Estimates, from a fitted model

Columns: ML-estimated lattice constant a [Å]; ML-estimated formation enthalpy [eV per atom]; ML-estimated bulk modulus [GPa]; ML-estimated volume per atom V₀ [Å³]; ML-estimated highest phonon frequency ω_max [cm⁻¹]
Ti₂FeZnO₆ (space group R3̄) is 5.088, -2.65, 177, 10.5, 720
O₁₂TeYb₆ (space group R3̄) is 9.45, -3.29, 164, 12.8, 700
RbTiNb₆Cl₁₈ (space group P3̄1c) is 9.79, -1.63, 27.3, 23, 430
YbCuPb (space group P63mc) is 4.774, -0.41, 61, 23, 180
Mg(FeGe)₂ (space group P3̄m1) is 4.327, -0.17, 101, 15.0, 340
MgTm2Te4 (space group Fd-3m) is 12.36, -1.39, 44.7, 33, 210
ErFeSb (space group F4̄3m) is 6.303, -0.67, 86, 21, 210
TmCoGe (space group P6₃/mmc) is 5.497, -0.72, 120, 17.0, 270
CaAs₄Pt₀.₃Rh₅.₇ (space group P6̄m2) is 7.03, -0.67, 174, 15.4, 300
NaYW₃O₈ (space group R3̄) is 7.24, -2.48, 158, 12.0, 820
In₃IO (space group R3m) is 5.019, -0.70, 31.0, 27, 350
Na₈SbSi₂ (space group R3̄m) is 7.17, -0.24, 22.0, 27, 290
KScNb₆Cl₁₈ (space group P3̄1c) is 9.91, -1.67, 27.4, 23, 420
TmGePd3 (space group Pm-3m) is 5.761, -0.88, 132, 16.6, 250
Sr₂Cr₀.₂₅Re₁.₇₅O₆ (space group Fm3̄m) is 5.923, -2.42, 164, 12.4, 780
Rb2ReBr6 (space group Fm-3m) is 10.46, -1.23, 14.7, 32, 240
Hg₃Se₂F₂ (space group I2₁3) is 8.47, -0.88, 39.8, 21, 330
SrZn₂FeH₈ (space group P3̄m1) is 6.070, -0.24, 44.9, 9.7, 1900
Ba0.43K0.57Fe2As2 (space group I4/mmm) is 3.885, -0.47, 55, 21, 280
YAgSO (space group P4/nmm) is 3.902, -2.19, 85, 16.9, 500
K2SnSr3F12 (space group R-3) is 7.92, -3.58, 45.4, 15.8, 490
KDy13 (space group Fm-3c) is 9.84, -0.01, 34.9, 33, 140
SrTbPbO₃F (space group P4/nmm) is 4.197, -3.00, 76, 16.9, 590
CaZnPF (space group P4/nmm) is 3.938, -2.06, 73, 16.8, 360
SbTeF (space group P213) is 4.578, -1.04, 26.2, 25, 280
ErGePd3 (space group Pm-3m) is 5.780, -0.87, 131, 16.7, 250
Ti₀.₆₈₁₆S₀.₁₇₀₄Nb₀.₂₃₂In₀.₉₁₆ (space group P4/mmm) is 5.600, -0.47, 108, 19.1, 360
Al₂Pt₈Se (space group P4/mmm) is 3.952, -0.59, 211, 15.2, 280
Tm₉Nb₅O₅ (space group P4/n) is 6.45, -1.58, 109, 18.6, 440
Pd₀.₈₈Zn₀.₁₂ (space group Fm3̄m) is 6.56, -0.17, 179, 14.7, 220
Te₄W₃ (space group R3̄) is 9.93, -0.15, 37.9, 25, 230
MoS1.76Se0.24 (space group P63/mmc) is 3.206, -0.97, 56, 18.0, 470